Estimates, from a fitted model

ML-estimated smallest direct gap [eV]
Ba0.3Ca0.7TiO3 3.86
LiZn2AuO4 2.86
NiGa2Se4 1.17